# Predictions of a model fitted to DFT for real and hypothetical materials (not simulated directly)

IrPd7Sb8 (#164)
functional: ML-DFT (r2SCAN)
estimated energy gap: 0.00 eV